Predictions of a model fitted to DFT for real and hypothetical materials (not calculations).

We ran ML-DFT-r2SCAN on Sc2ZrTaRu4 (space group P4/mmm) and found that its lightness (L*) is 76.